# Predictions of a model fitted to DFT for possibly hypothetical materials (not simulated directly)

| crystal | theory | density [g cm⁻³] |
|---|---|---|
| amorphous Si₀.₆₆Mg₀.₃₄O₁.₂₇N₀.₂₆ | an ML model of a learned potential | 2.61 |
| amorphous As15Ge10Te75 | an ML model of a learned potential | 5.46 |
| amorphous Al₀.₈₃Ta₀.₁₇O₁.₅₂₄N₀.₀₉₇ | an ML model of a learned potential | 4.16 |
| amorphous Si₁₅Sb₅₈S₂₇ | an ML model of a learned potential | 4.54 |
| amorphous B50Ta43Ti7 oxide | an ML model of a learned potential | 4.64 |
| amorphous Si25As18Te57 | an ML model of a learned potential | 4.51 |
| amorphous As37Ge6Si8Sb49 | an ML model of a learned potential | 5.32 |
| amorphous Si61La26Ti13 oxide | an ML model of a learned potential | 3.53 |
| amorphous Ge₃₃Sb₁₄Te₃₁Se₂₂ | an ML model of a learned potential | 5.28 |
| amorphous 27.8Al₂O₃·46.4SiO₂·21.2SrO·4.6La₂O₃ | an ML model of a learned potential | 3.20 |
| amorphous 59.6SiO₂·24.2Y₂O₃·16.1TiO₂ | an ML model of a learned potential | 3.65 |
| amorphous As₄₇Sb₇Te₁₃Se₃₃ | an ML model of a learned potential | 4.70 |